LiSr3AlAs2Se2 [P2/m] | ML-DFT (r2SCAN) | bulk modulus 47 GPa
Y2CdCu4Se9O3 [P1], interchange of one Cu atom and one Y atom, charge: 0 | ML-DFT (r2SCAN) | energy to exchange two nearby atoms 1.9 eV
intermetallic CrPd4Au3 [Pmma], (011) facet | ML-DFT (r2SCAN) | work function 4.9 eV
LiAgSe2 [P21/c] | ML-r2SCAN+rVV10 | predicted band gap 0.6 eV